Surrogate-model predictions for real and hypothetical materials:

According to ML-r²SCAN, AlCo7P4PtRh10 (R-3m) has a Re ε_r at 633 nm wavelength of -2.5. According to ML-r²SCAN, CaPtZn2Si (Imm2) has an elastic constant C44 of 35.8 GPa. According to ML-HSE, Gd2VO4(AsO4) (I-4m2) has an estimated spin-orbit-corrected direct band-gap energy of 5.02 eV. At the ML-r²SCAN level, Ni2Ge3 (R-3c) shows a DOS at E_F of 0.359 per eV per atom.